ML-r²SCAN+rVV10 with HSE06 band edges gives a B2 TiTc(111)/hexagonal MnTe(10-10) Schottky contact (remark: this method failed a lab check) an electron barrier height of 0.8 eV. ML-r²SCAN+rVV10 with HSE06 band edges predicts that an orthorhombic ZrGe2(001)/tetragonal CuInSe2(101) Schottky contact (remark: this method failed a lab check) has an electron barrier height of -0.1 eV. ML-r²SCAN+rVV10 with HSE06 band edges predicts that a bcc Nb(100)/cubic Sc4C3(100) Schottky contact (remark: this method failed a lab check) has an electron barrier height of 0.5 eV. ML-r²SCAN+rVV10 with HSE06 band edges gives a cubic HfN(100)/rhombohedral YOF(0001) Schottky contact (remark: this method failed a lab check) an electron barrier height of 0.9 eV. ML-r²SCAN+rVV10 with HSE06 band edges predicts that R-3m Bi3Se4(0001) on C2/m As2Te3(100) (remark: this method failed a lab check) has an electron barrier height of 0.4 eV. ML-r²SCAN+rVV10 with HSE06 band edges predicts that a tetragonal MnAl(201)/cubic MgAl2O4(111) Schottky contact (remark: this method failed a lab check) has an electron barrier height of 2.6 eV. ML-r²SCAN+rVV10 with HSE06 band edges predicts that a cubic ZrB12(110)/rhombohedral CdCN2(01-12) Schottky contact (remark: this method failed a lab check) has an electron barrier height of 1.6 eV. ML-r²SCAN+rVV10 with HSE06 band edges predicts that a fluorite-type NiSi2(110)/orthorhombic NdRhO3(001) Schottky contact (remark: this method failed a lab check; 4f levels left out) has an electron barrier height of 0.8 eV. ML-r²SCAN+rVV10 with HSE06 band edges gives a tetragonal Ba2Nb5O9(001)/trigonal ZrS2(0001) Schottky contact (remark: this method failed a lab check) an electron barrier height of 0.3 eV. ML-r²SCAN+rVV10 with HSE06 band edges predicts that a ZrSi2-type HfGe2(010)/orthorhombic Y3GaO6(110) Schottky contact (remark: this method failed a lab check) has an electron barrier height of 1.4 eV. ML-r²SCAN+rVV10 with HSE06 band edges predicts that a hexagonal Ti2AlC(0001)/half-Heusler ZrCoBi(110) Schottky contact (remark: this method failed a lab check) has an electron barrier height of 0.4 eV. ML-r²SCAN+rVV10 with HSE06 band edges predicts that a CsCl-type NdZn(110)/TiO2(101) (I41/amd) Schottky contact (remark: this method failed a lab check; 4f levels left out) has an electron barrier height of 0.1 eV. ML-r²SCAN+rVV10 with HSE06 band edges predicts that a tetragonal WSi2(110)/monoclinic ZnSiO3(100) Schottky contact (remark: this method failed a lab check) has an electron barrier height of 2.0 eV. ML-r²SCAN+rVV10 with HSE06 band edges gives a fluorite-type NiSi2(110)/rhombohedral NaHF2(01-12) Schottky contact (remark: this method failed a lab check) an electron barrier height of 3.5 eV. ML-r²SCAN+rVV10 with HSE06 band edges gives a tetragonal NbP(001)/InSe(0001) (P-6m2) Schottky contact (remark: this method failed a lab check) an electron barrier height of 0.6 eV. ML-r²SCAN+rVV10 with HSE06 band edges gives a bcc W(100)/orthorhombic Ag2SO4(111) Schottky contact (remark: this method failed a lab check) an electron barrier height of 0.6 eV. ML-r²SCAN+rVV10 with HSE06 band edges predicts that an orthorhombic Pd2B(010)/monoclinic Cu2GeS3(010) Schottky contact (remark: this method failed a lab check) has an electron barrier height of 0.6 eV. ML-r²SCAN+rVV10 with HSE06 band edges predicts that a TaN(10-11) (P-6m2)/hexagonal LaSeF(10-10) Schottky contact (remark: this method failed a lab check) has an electron barrier height of 0.1 eV. ML-r²SCAN+rVV10 with HSE06 band edges gives a fcc Pd(110)/hexagonal AlN(0001)A Schottky contact (remark: this method failed a lab check) an electron barrier height of 3.6 eV. ML-r²SCAN+rVV10 with HSE06 band edges predicts that a rhombohedral PdCoO2(0001)/SiC(100) (F-43m) Schottky contact (remark: this method failed a lab check) has an electron barrier height of 0.7 eV. ML-r²SCAN+rVV10 with HSE06 band edges predicts that a cubic ZrRh3(100)/MgSe(110) (F-43m) Schottky contact (remark: this method failed a lab check) has an electron barrier height of 1.1 eV. ML-r²SCAN+rVV10 with HSE06 band edges predicts that a tetragonal MoSi2(001)/hexagonal CrSi2(10-10) Schottky contact (remark: this method failed a lab check) has an electron barrier height of 1.1 eV. ML-r²SCAN+rVV10 with HSE06 band edges gives a CsCl-type SmRh(110)/rhombohedral BaSiF6(11-20) Schottky contact (remark: this method failed a lab check; 4f levels left out) an electron barrier height of 2.9 eV. ML-r²SCAN+rVV10 with HSE06 band edges predicts that a rock-salt NdSb(100)/InSe(0001) (P63/mmc) Schottky contact (remark: this method failed a lab check; 4f levels left out) has an electron barrier height of -0.3 eV.